Machine-learning estimates, not calculations

Compound & Symmetry & Case & Method & Remark & Result \\
\hline
polar orthorhombic hafnium dioxide & Pca2_1 & Cd hopping between interstitial positions, 1+ charge state & surrogate HSE & - & migration barrier 1.58 eV \\
alpha-Al2O3 & R-3c & Fe on Al's site next to Zr on Al's site & estimated HSE & shallow levels aren't counted & (2-/-) double acceptor level above the valence band 7.24 eV \\
monoclinic gallia & - & Ga_i–Mo_Ga pair & ML-estimated HSE & - & binding energy of the complex (positive = bound) for Mo_Ga^× + Ga_i^•• -> (Mo_Ga–Ga_i)^•• 0.87 eV \\
diamond-cubic Ge & Fd-3m & Cl on Ge's site next to interstitial N & ML-predicted HSE & - & binding energy of the complex (positive = bound) for Fermi energy at the conduction band edge 1.64 eV \\
3C-silicon carbide & - & Zn_C–La_C pair & surrogate HSE & shallow levels aren't counted & (0/+) donor level above the valence band 1.39 eV \\
tetragonal zirconium oxide & P4_2/nmc & diffusion of the Ga_O-V_O complex, 1+ charge state & ML-estimated HSE & - & migration barrier 2.72 eV \\
wurtzite AlN & P63mc & Ba on Al's site next to P on N's site & surrogate HSE & shallow levels aren't counted & (2+/3+) triple donor level above the valence band 1.05 eV \\